{"compound": "AgAlCl4", "space_group": "Pbca", "method": "ML-HSE06+D3", "estimated band-gap energy [eV]": 5.20}
{"compound": "La3Ni4Sb2", "space_group": "Cmmm, No. 65", "method": "ML-HSE06", "estimated band-gap energy [eV]": 0.00}
{"compound": "ZrTaTe4", "space_group": "P-3m1, No. 164", "method": "ML-HSE06", "estimated band-gap energy [eV]": 0.00}
{"compound": "K4IrRh3Se6S2", "space_group": "P1, No. 1", "method": "ML-HSE06", "estimated band-gap energy [eV]": 1.65}
{"compound": "DyCrGeO5", "space_group": "P1", "method": "ML-HSE06", "remark": "4f levels left out", "estimated band-gap energy [eV]": 4.31}
{"compound": "HfIn3Sn3Pt3N2", "space_group": "Cmcm", "method": "ML-HSE06", "estimated band-gap energy [eV]": 0.00}
{"compound": "CsAcSiSe4", "space_group": "P21/m, No. 11", "method": "ML-HSE06", "estimated band-gap energy [eV]": 3.15}
{"compound": "Ba6LaTl3O11", "space_group": "Cm", "method": "ML-HSE06", "estimated band-gap energy [eV]": 2.20}
{"compound": "Mg3Ag6As4S12", "space_group": "R3", "method": "ML-HSE06", "estimated band-gap energy [eV]": 2.51}
{"compound": "PtGa7Al7PbAs16", "space_group": "C2", "method": "ML-HSE06", "estimated band-gap energy [eV]": 0.17}
{"compound": "Na3ScAs2Se6", "space_group": "C2/m", "method": "ML-HSE06", "estimated band-gap energy [eV]": 2.03}
{"compound": "MgZr2O5", "space_group": "Cmcm, No. 63", "method": "ML-DD-RSH-CAM with spin-orbit coupling", "estimated band-gap energy [eV]": 7.81}
{"compound": "CuCd2AlSe4", "space_group": "I-4, No. 82", "method": "ML-HSE06", "estimated band-gap energy [eV]": 1.65}
{"compound": "Ca5Ti3Bi8", "space_group": "P-3", "method": "ML-HSE06", "estimated band-gap energy [eV]": 0.03}
{"compound": "FrCu6Au12", "space_group": "R-3", "method": "ML-HSE06", "estimated band-gap energy [eV]": 0.00}
{"compound": "La4Zn2Si21", "space_group": "Ama2, No. 40", "method": "ML-HSE06", "estimated band-gap energy [eV]": 0.00}